BiInO3/KTaO3 on PrScO3(001) was studied in an ML model of a dielectric-dependent hybrid + SOC (remark: this method failed a lab check), where its electron barrier from the first layer into the second equals -0.5 eV.

I4/mmm Pt2Si(112) on P63/mmc Sc2O2S(0001) was studied in ML-r2SCAN+rVV10 with HSE06 band edges (remark: this method failed a lab check), where its electron barrier equals 1.4 eV.